Learned estimates of DFT results for possibly hypothetical materials (not first-principles results).

ML-r²SCAN gives amorphous Al96La4 oxynitride with 20% N (remark: a learned potential made the glass) an estimated gap with tail states of 3.18 eV.